ML-r2SCAN with hybrid band edges gives amorphous AlDyO3 on Si (remark: a learned potential made the glass; this method failed a lab check; 4f levels left out) a conduction-edge offset (barrier for electrons) of 1.73 eV.
ML-r2SCAN with hybrid band edges predicts that an amorphous Hf0.6Ca0.4O1.6/WSe2 monolayer stack (remark: a learned potential made the glass; this method failed a lab check) has a conduction-edge offset (barrier for electrons) of 2.53 eV.
ML-r2SCAN with hybrid band edges gives an amorphous La0.6Al0.4O1.09N0.27/InAlAs2 stack (remark: a learned potential made the glass; this method failed a lab check) a conduction-edge offset (barrier for electrons) of 1.62 eV.
ML-r2SCAN with hybrid band edges gives an amorphous La0.9Si0.1O1.13N0.28/4H-SiC stack (remark: a learned potential made the glass; this method failed a lab check) a conduction-edge offset (barrier for electrons) of 0.19 eV.
ML-r2SCAN with hybrid band edges gives an amorphous Zr0.6Hf0.4O1.22N0.52/Si3Ge stack (remark: a learned potential made the glass; this method failed a lab check) a conduction-edge offset (barrier for electrons) of 0.92 eV.
ML-r2SCAN with hybrid band edges predicts that amorphous Ti0.8Ta0.2Te2.1 on InGaAs2 (remark: a learned potential made the glass; this method failed a lab check) has a conduction-edge offset (barrier for electrons) of 1.64 eV.
ML-r2SCAN with hybrid band edges predicts that an amorphous Er0.7P0.3O1.1N0.47/4H-SiC stack (remark: a learned potential made the glass; this method failed a lab check; 4f levels left out) has a conduction-edge offset (barrier for electrons) of 1.04 eV.
ML-r2SCAN with hybrid band edges gives an amorphous Ta0.8Si0.2O1.6/In2AsP stack (remark: a learned potential made the glass; this method failed a lab check) a conduction-edge offset (barrier for electrons) of 2.35 eV.
ML-r2SCAN with hybrid band edges gives an amorphous La0.7Ta0.3O1.8/SiGe3 stack (remark: a learned potential made the glass; this method failed a lab check) a conduction-edge offset (barrier for electrons) of 2.47 eV.
ML-r2SCAN with hybrid band edges gives amorphous Y0.8Si0.2O1.6 on Si3Ge (remark: a learned potential made the glass; this method failed a lab check) a conduction-edge offset (barrier for electrons) of 2.20 eV.
ML-r2SCAN with hybrid band edges gives an amorphous Ti0.8Mg0.2O1.54N0.17/GaN stack (remark: a learned potential made the glass; this method failed a lab check) a conduction-edge offset (barrier for electrons) of 0.54 eV.
ML-r2SCAN with hybrid band edges gives an amorphous Si2Tb2O7/4H-SiC stack (remark: a learned potential made the glass; this method failed a lab check; 4f levels left out) a conduction-edge offset (barrier for electrons) of 1.59 eV.
ML-r2SCAN with hybrid band edges predicts that an amorphous Ta0.6B0.4O2.3/GaN stack (remark: a learned potential made the glass; this method failed a lab check) has a conduction-edge offset (barrier for electrons) of 1.54 eV.
ML-r2SCAN with hybrid band edges predicts that an amorphous Ta0.6Ga0.4O2.1/4H-SiC stack (remark: a learned potential made the glass; this method failed a lab check) has a conduction-edge offset (barrier for electrons) of 0.49 eV.
ML-r2SCAN with hybrid band edges gives an amorphous Si0.6Ba0.4O1.6/4H-SiC stack (remark: a learned potential made the glass; this method failed a lab check) a conduction-edge offset (barrier for electrons) of 1.75 eV.
ML-r2SCAN with hybrid band edges predicts that an amorphous Zn0.9Ta0.1O1.15/MoS2 monolayer stack (remark: a learned potential made the glass; this method failed a lab check) has a conduction-edge offset (barrier for electrons) of 0.82 eV.
ML-r2SCAN with hybrid band edges predicts that an amorphous Si0.9Al0.1O1.95/GaAs stack (remark: a learned potential made the glass; this method failed a lab check) has a conduction-edge offset (barrier for electrons) of 3.86 eV.
ML-r2SCAN with hybrid band edges predicts that amorphous Lu0.6Sr0.4O0.79N0.34 on 4H-SiC (remark: a learned potential made the glass; this method failed a lab check) has a conduction-edge offset (barrier for electrons) of -0.39 eV.
ML-r2SCAN with hybrid band edges predicts that the GaN–a-Ca0.7Ba0.3O interface (remark: a learned potential made the glass; this method failed a lab check) has a conduction-edge offset (barrier for electrons) of 0.97 eV.
ML-r2SCAN with hybrid band edges gives amorphous Al0.8Ho0.2O1.5 on SiGe3 (remark: a learned potential made the glass; this method failed a lab check; 4f levels left out) a conduction-edge offset (barrier for electrons) of 2.48 eV.
ML-r2SCAN with hybrid band edges gives an amorphous La0.6P0.4O1.9/GaN stack (remark: a learned potential made the glass; this method failed a lab check) a conduction-edge offset (barrier for electrons) of 3.01 eV.
ML-r2SCAN with hybrid band edges gives amorphous Ta0.8Sn0.2O2.4 on InGaAs2 (remark: a learned potential made the glass; this method failed a lab check) a conduction-edge offset (barrier for electrons) of 1.94 eV.
ML-r2SCAN with hybrid band edges gives an amorphous Zr0.7Ti0.3O2/Ge stack (remark: a learned potential made the glass; this method failed a lab check) a conduction-edge offset (barrier for electrons) of 1.70 eV.
ML-r2SCAN with hybrid band edges predicts that amorphous Tm2Si2O7 on 4H-SiC (remark: a learned potential made the glass; this method failed a lab check; 4f levels left out) has a conduction-edge offset (barrier for electrons) of 1.57 eV.
ML-r2SCAN with hybrid band edges predicts that amorphous Ti0.5Pr0.5O1.29N0.14 on GaN (remark: a learned potential made the glass; this method failed a lab check; 4f levels left out) has a conduction-edge offset (barrier for electrons) of 1.14 eV.
ML-r2SCAN with hybrid band edges predicts that amorphous Hf0.8Y0.2O1.9 on GaN (remark: a learned potential made the glass; this method failed a lab check) has a conduction-edge offset (barrier for electrons) of 1.81 eV.
ML-r2SCAN with hybrid band edges predicts that an amorphous Pr0.8Hf0.2O1.6/GaN stack (remark: a learned potential made the glass; this method failed a lab check; 4f levels left out) has a conduction-edge offset (barrier for electrons) of 1.60 eV.
ML-r2SCAN with hybrid band edges predicts that an amorphous Y0.7Al0.3O0.91N0.39/SiGe3 stack (remark: a learned potential made the glass; this method failed a lab check) has a conduction-edge offset (barrier for electrons) of 1.79 eV.
ML-r2SCAN with hybrid band edges gives an amorphous Si0.7Ta0.3O2.15/InP stack (remark: a learned potential made the glass; this method failed a lab check) a conduction-edge offset (barrier for electrons) of 2.89 eV.
ML-r2SCAN with hybrid band edges predicts that amorphous ErNbO4 on 4H-SiC (remark: a learned potential made the glass; this method failed a lab check; 4f levels left out) has a conduction-edge offset (barrier for electrons) of -0.24 eV.
ML-r2SCAN with hybrid band edges predicts that an amorphous Ta0.9B0.1O2.4/GaN stack (remark: a learned potential made the glass; this method failed a lab check) has a conduction-edge offset (barrier for electrons) of 1.28 eV.
ML-r2SCAN with hybrid band edges gives an amorphous Si0.6La0.4O1.8/Ga2AsP stack (remark: a learned potential made the glass; this method failed a lab check) a conduction-edge offset (barrier for electrons) of 2.60 eV.